ZrSi/Ga₂AsSb(110) was studied in ML-r2SCAN meta-GGA, where its interface energy E_int equals 0.76 J m-2.
A (101̄4)-oriented surface of Pd-Au compound PdAu₆ [R3̄m, no. 166] was studied in ML-r2SCAN meta-GGA, where its work function φ equals 5.13 eV.